A fitted model's guesses (not first-principles results)

At the ML-HSE06 hybrid DFT level, Sc14Tb2Ba14Te3Se35 [No. 4] (remark: 4f levels left out) shows an estimated E_g of 1.83 eV.

At the ML-HSE06 hybrid DFT level, AgPtK [No. 131] shows an estimated E_g of 0.00 eV.